Machine-learning estimates, not calculations

FePt (101) [P4/mmm] on CaZrO₃ (100) [Pnma] was studied in ML-r²SCAN+rVV10 (remark: this method failed a lab check: work of separation), where its work of separation equals 1.29 J/m².